Surrogate-model predictions for possibly hypothetical materials

## GaN(000-1) covered by Au3Zn
ML-r2SCAN with HSE06 band edges results
remark: this method failed a lab check
barrier height ΦBn: 1.82 eV

## 4H-SiC(0001) covered by IrTe2
ML-r2SCAN with HSE06 band edges results
remark: this method failed a lab check
barrier height ΦBn: 1.26 eV

## CdSe(0001) covered by Re2P
ML-r2SCAN with HSE06 band edges results
remark: this method failed a lab check
barrier height ΦBn: -0.14 eV

## GaP(100) covered by ScPt3
ML-r2SCAN with HSE06 band edges results
remark: this method failed a lab check
barrier height ΦBn: 1.04 eV